| compound | symmetry | functional | shear modulus [GPa] |
|---|---|---|---|
| BaAlHf3 | I4mm | ML-r2SCAN meta-GGA | 29.5 |
| AsGa2HfP3Zn | R3m | ML-r²SCAN+rVV10 | 44.4 |